We used a machine-learned model to estimate what the named method would give for every value below; these are not calculations or measurements. Some random noise has been added.

For the pairing energy (neutral pair from neutral constituents, positive if bound) for Si replacing O complexed with Al in an interstitial position in anatase titania (I41/amd, no. 141), the estimated HSE06 value is -0.1 eV.
If you need the Eb (energy released on pairing) for neutral pair from neutral constituents for C on O's site next to Pd on Zn's site in wurtzite ZnO (P63mc), estimated HSE06 gives 3.18 eV.
Estimated HSE06 | the vacancy-silver pair (V_O–Ag_Al) in rhombohedral lanthanum aluminum oxide (R-3c, no. 167) | binding energy (positive if they attract) (between neutral defects) | 6.77 eV
As for $\mathrm{Va_{As}}$–$\mathrm{Mn_{In}}$ in CuAu-type InGaAs$_2$ (long-range-ordered alloy), the complex binding energy (neutral pair from neutral constituents, isolated defects minus complex) with estimated HSE06 comes out at 0.3 eV.
Within the estimated HSE06 approximation, the binding energy (energy released on pairing) for neutral pair from neutral constituents for a vacancy of N next to Ti on B's site in h-BN (P63/mmc) takes the value 3.5 eV.
Modelling the 1NN complex of the Cu adatom with Au substituting for Te in MoTe<sub>2</sub> monolayer with estimated HSE06, one finds that the complex binding energy (sum of the two neutral formation energies minus that of the neutral pair) is 1.06 eV.
Within the estimated HSE06 approximation, the association energy (neutral pair from neutral constituents, > 0 is attractive) for Co on Ga's site next to Re on Ga's site in zinc-blende GaAs (F-43m) takes the value about 0.6 eV.
Based on estimated HSE06, the binding energy (positive if they attract) (between neutral defects) for a vacancy of Cd next to C on Te's site in zinc-blende CdTe (F-43m) is estimated at 0.0 eV.
The estimated HSE06 functional places the E_bind for neutral pair from neutral constituents (energy cost of separating the pair) for N on Se's site next to interstitial Au in 2H-WSe2 (P63/mmc) at 1.56 eV.
In the estimated HSE06 description of Co at an interstitial site neighboring W at an interstitial site in CuAu-I ordered InGaAs2 (alloy with ordered site occupancy), the binding energy (positive if they attract) (between neutral defects) is 1.5 eV.
